| Formula | Space group | Functional | Energy at which direct absorption first reaches 10 per micrometre [eV] |
|---|---|---|---|
| potassium thallium neptunium telluride K3TlNp2Te6 | C2/m | ML-r²SCAN+rVV10 shifted to the HSE06 gap | 1.28 |